formula  symmetry  functional  surface energy σ [J m-2]
Co4O3(AsO4)2(10-2) surface  P-1  ML-r²SCAN+U  0.89
NpBeSi4(10-13) surface  P6/mmm  ML-r²SCAN+rVV10  1.27
SrPdO3(100) surface  Pm-3m  ML-r2SCAN  1.16
LaScN2(10-17) surface  R-3m  ML-r2SCAN  0.84